Properties predicted by machine learning for real and hypothetical materials:

Within ML-r2SCAN+rVV10 with HSE06 band edges, the interface between ruthenium aluminide (110) and sodium tantalate (001) is found to have an n-type Schottky barrier of 0.34 eV. the interface between CuZn(110) and polar orthorhombic hafnia-type zirconia(210) was studied in ML-r2SCAN+rVV10 with HSE06 band edges, where its n-type Schottky barrier equals 1.96 eV. Ag(001) on CaWO4(001) (scheelite structure) was studied in ML-r2SCAN+rVV10 with HSE06 band edges, where its n-type Schottky barrier equals 0.98 eV. Within ML-r2SCAN+rVV10 with HSE06 band edges, Rh(111) on KCl(110) (rock salt structure) is found to have an n-type Schottky barrier of 2.80 eV. the interface between zinc(0001) and corundum-type indium oxide (0001) was studied in ML-r2SCAN+rVV10 with HSE06 band edges, where its n-type Schottky barrier equals -0.38 eV. Within ML-r2SCAN+rVV10 with HSE06 band edges, the interface between copper(111) and corundum-type gallium oxide (01$\bar{1}$2) is found to have an n-type Schottky barrier of 1.43 eV. Within ML-r2SCAN+rVV10 with HSE06 band edges, the interface between cobalt(0001) and sodium tantalate (001) is found to have an n-type Schottky barrier of 0.28 eV. the interface between thallium(0001) and potassium tantalate (110) was studied in ML-r2SCAN+rVV10 with HSE06 band edges, where its n-type Schottky barrier equals -0.53 eV. the interface between lanthanum(111) and tin monoxide (001) was studied in ML-r2SCAN+rVV10 with HSE06 band edges, where its n-type Schottky barrier equals -0.35 eV. Pb(111) on Mg2SiO4(100) (olivine structure) was studied in ML-r2SCAN+rVV10 with HSE06 band edges, where its n-type Schottky barrier equals 3.43 eV. Within ML-r2SCAN+rVV10 with HSE06 band edges, the interface between platinum(111) and lead tungstate (101) is found to have an n-type Schottky barrier of 2.75 eV. Within ML-r2SCAN+rVV10 with HSE06 band edges, Pd(001) on YVO4(100) (zircon structure) is found to have an n-type Schottky barrier of 0.75 eV. the interface between cobalt aluminide (110) and bismuth oxychloride (001) was studied in ML-r2SCAN+rVV10 with HSE06 band edges, where its n-type Schottky barrier equals 0.03 eV. the interface between palladium(001) and polar orthorhombic hafnia-type hafnium oxide (100) was studied in ML-r2SCAN+rVV10 with HSE06 band edges, where its n-type Schottky barrier equals 2.47 eV. the interface between tungsten(110) and magnesium silicon nitride (010) was studied in ML-r2SCAN+rVV10 with HSE06 band edges, where its n-type Schottky barrier equals 2.59 eV. W(110) on Cu2O(111) (cuprite structure) was studied in ML-r2SCAN+rVV10 with HSE06 band edges, where its n-type Schottky barrier equals 1.02 eV.